Estimated by a model fitted to DFT

GaN (No. 186), migration of the oxygen interstitial, wurtzite, q = +2 / estimated HSE06 hybrid DFT / migration barrier 2.32 eV
ZnTe (No. 216), vacancy-assisted diffusion of substitutional tungsten on zinc sites, zinc-blende, q = +2 / ML-estimated r2SCAN meta-GGA / migration barrier 1.85 eV